Properties predicted by machine learning (not simulated directly).

Compound, Symmetry, Case, Functional, Remark, Result
La2Fe3, No. 164, "Vac_La^×, La-rich regime", ML-r²SCAN, -, formation energy 2.09 eV
a-B46Si15N26C13 (2.239 g/cc), -, -, ML-r²SCAN+rVV10, a learned potential made the glass, Young's modulus 188 GPa
amorphous 52In2O3–28.3SnO2–14.2ZnO–5.5Ga2O3 (mol%), -, -, ML-r²SCAN, a learned potential made the glass, static dielectric constant 15.6
Si0.5625Ge0.4375/Si0.59375Ge0.40625 on Si(001), -, -, ML-HSE06+SOC, this method failed a lab check, electron barrier from the first layer into the second -0.01 eV
(1 0 0) La2Ni5RuPt3 surface, No. 217, -, ML-r²SCAN, -, work function 3.77 eV
Fm-3m Co2FeSi(110) on a Cmc21 Ag5SbS4(010) substrate, -, -, ML-r²SCAN+rVV10, this method failed a lab check, work of separation 1.89 J/m²
PbTi2O6, No. 12, -, ML-r²SCAN, -, electronic permittivity 6.49
V4C2N, No. 166, -, ML-r²SCAN, -, bulk modulus 276 GPa
a-Sn7Se9Te84, -, -, ML-r²SCAN+rVV10, a learned potential made the glass, density 5.76 g/cm³
rhodium(001) deposited on tantalum pentoxide (100), -, -, ML-r²SCAN+rVV10, this method failed a lab check, work of separation 1.55 J/m²
Fm-3m lithium bromide (100) on a P42/mnm magnesium antimonate (001) substrate, -, -, ML-r²SCAN+rVV10, this method failed a lab check, work of separation 1.00 J/m²
Li3IBr2, No. 44, -, ML-r²SCAN+rVV10, -, hole mass 1.71 m_e
Ca2Zn3, No. 64, "Vac_Ca^×, Ca-rich regime", ML-r²SCAN, -, formation energy 1.90 eV
ZnSnN, No. 113, "migration of the zinc vacancy, path: the easiest", ML-r²SCAN+rVV10 on a learned potential's paths, -, migration barrier 0.86 eV
MgIn2SnO6, No. 33, O_i, ML-r²SCAN with HSE06 band edges, further charges may be stable, transition level above valence band (+1/0) 1.21 eV
FeIn2SiSe6, P21212, -, ML-r²SCAN and r²SCAN+rVV10, -, electronic permittivity 7.14
(0 0 1) Co4Zn2N surface, No. 65, -, ML-r²SCAN, -, surface energy 1.57 J/m²
(1 0 1) LiB12 surface, No. 121, -, ML-r²SCAN, -, surface energy 1.95 J/m²
ScTiFeGe2, No. 160, -, ML-r²SCAN, -, formation energy -0.59 eV per atom
(1 1 1) V3Zn6N4 surface, No. 225, -, an ML model of the study of adsorption in HSE06+D4 (starting from r²SCAN's structures), -, adsorption energy of H by HSE06+D4 -0.80 eV
Sr3MgSiN4, No. 52, -, ML-r²SCAN, -, mean electron effective mass 0.40 electron masses
Gd2MnVSb2O12, No. 2, -, ML-r²SCAN+U, -, bulk modulus 141 GPa
CaAl2Te4, No. 198, calculated at 300 K, ML-r²SCAN+rVV10, -, isotopically pure lattice thermal conductivity 0.70 W/(m K)
CeCuCd, P42/mmc, "Ce and Cd on each other's sites, charge: 0", ML-r²SCAN, -, energy to exchange two nearby atoms 1.30 eV
Re6Mo3H2N3, P21/m, -, ML-r²SCAN, -, mean linear thermal expansion at 300 K 5.4 ppm/K
(1 0 1) LiNiAsO4 surface, No. 74, -, an ML model of the study of adsorption in HSE06 (starting from r²SCAN's structures), -, adsorption energy of OH by HSE06 0.81 eV
Sr8YMgRu10, No. 38, -, ML-r²SCAN, -, shear modulus 21.9 GPa
CuAu(101) deposited on rock salt-type tantalum nitride (001), -, -, ML-r²SCAN+rVV10, this method failed a lab check, work of separation 2.39 J/m²
Y3Mg4Sn4, P-3, -, ML-r²SCAN, -, predicted band gap 0.00 eV
C7H8ClCuN3O2, No. 2, -, ML-r²SCAN, -, electronic permittivity 3.20
Ag4Au8Sb, No. 25, -, ML-r²SCAN, -, plasma energy in r2SCAN 5.51 eV
Cd3FeAl9Si5, No. 189, -, ML-r²SCAN, -, resistivity at 300 K 40.0 μΩ cm